According to ML-r²SCAN+rVV10, glassy 44.9Bi2O3·55.1GeO2 (remark: a learned potential made the glass) has a mass per unit volume of 7.20 g/cc.

At the ML-r²SCAN+rVV10 level, amorphous Te20In14Se66 (remark: a learned potential made the glass) shows a mass per unit volume of 5.09 g/cc.

According to ML-r²SCAN+rVV10, amorphous Zr79Mg19Si2 oxide (remark: a learned potential made the glass) has a mass per unit volume of 5.12 g/cc.

According to ML-r²SCAN+rVV10, glassy 57.1CaO·21.4Ta2O5·21.4Y2O3 (remark: a learned potential made the glass) has a mass per unit volume of 5.56 g/cc.

According to ML-r²SCAN+rVV10, glassy 65Al2O3·24Ta2O5·11Nb2O5 (remark: a learned potential made the glass) has a mass per unit volume of 4.92 g/cc.

At the ML-r²SCAN+rVV10 level, amorphous Al42Ta37Y14Hf7 oxynitride with 46% N (remark: a learned potential made the glass) shows a mass per unit volume of 6.67 g/cc.

At the ML-r²SCAN+rVV10 level, amorphous Si83Mg12P5 oxide (remark: a learned potential made the glass) shows a mass per unit volume of 2.31 g/cc.

According to ML-r²SCAN+rVV10, glassy 76TiO2·24SrO (remark: a learned potential made the glass) has a mass per unit volume of 4.07 g/cc.

According to ML-r²SCAN+rVV10, amorphous Mg23S58Te19 (remark: a learned potential made the glass) has a mass per unit volume of 3.39 g/cc.

According to ML-r²SCAN+rVV10, glassy 58CaO·42SiO2 (remark: a learned potential made the glass) has a mass per unit volume of 2.88 g/cc.

According to ML-r²SCAN+rVV10, glassy 61.3In2O3·24.2CaO·14.5SiO2 (remark: a learned potential made the glass) has a mass per unit volume of 5.97 g/cc.

According to ML-r2SCAN, melt-quenched amorphous Ni56Fe24Si9P11 (remark: a learned potential made the glass) has a mass per unit volume of 7.76 g/cc.

At the ML-r²SCAN+rVV10 level, glassy 65.5SnO2·21.5ZnO·7.3Ta2O5·5.6Al2O3 (remark: a learned potential made the glass) shows a mass per unit volume of 6.47 g/cc.

At the ML-r2SCAN level, melt-quenched amorphous Fe71Nb13Co12B4 (remark: a learned potential made the glass) shows a mass per unit volume of 7.94 g/cc.

At the ML-r²SCAN+rVV10 level, glassy 61.6TiO2·16.3Al2O3·22.1BaO (remark: a learned potential made the glass) shows a mass per unit volume of 4.05 g/cc.

According to ML-r²SCAN+rVV10, glassy 90.3ZrO2·7.2SiO2·2.6Ta2O5 (remark: a learned potential made the glass) has a mass per unit volume of 5.47 g/cc.